Task: estimate the ML-DFT (r2SCAN) result for CaCu2GaGe (P4/nmm).
Answer: ε2 at 3 eV excluding the intraband (Drude) term 7.1

Task: estimate the ML-DFT (r2SCAN) result for LaTi4Ni5Sn5 (R3m, rhombohedral).
Answer: ε2 at 3 eV excluding the intraband (Drude) term 19

Q: What does ML-DFT (r2SCAN) give for SrRh2PtAs (I41/amd, tetragonal)?
A: The ε2 at 3 eV excluding the intraband (Drude) term is 11.

Q: What does ML-DFT (r2SCAN) give for Y2Ni3GaAl4 (P-4m2)?
A: The ε2 at 3 eV excluding the intraband (Drude) term is 11.

Q: What does ML-DFT (r2SCAN) give for Ca2Pt4Ge3Sb (P-4m2, tetragonal)?
A: The ε2 at 3 eV excluding the intraband (Drude) term is 6.9.

Task: estimate the ML-r2SCAN+rVV10 result for Sr3Zn2Sb4 (C2/m, monoclinic).
Answer: ε2 at 3 eV excluding the intraband (Drude) term 17

Q: What does ML-DFT (r2SCAN) give for Ti2Ta3Mg (C2/m, monoclinic)?
A: The ε2 at 3 eV excluding the intraband (Drude) term is 15.

Task: estimate the ML-r2SCAN+rVV10 result for CoAuIn4 (I4/mmm, tetragonal).
Answer: ε2 at 3 eV excluding the intraband (Drude) term 16